formula & method & remark & n-type Schottky barrier height [eV] \\
\hline
cubic FeCo(110)/monoclinic ZrO$_{2}$(110) contact & ML-r²SCAN+rVV10 with HSE06 band edges & this method failed a lab check & 1.61 \\
cubic HfMo$_{2}$(100)/monoclinic Ga$_{2}$O$_{3}$(100) contact & ML-r²SCAN+rVV10 with HSE06 band edges & this method failed a lab check & 0.14 \\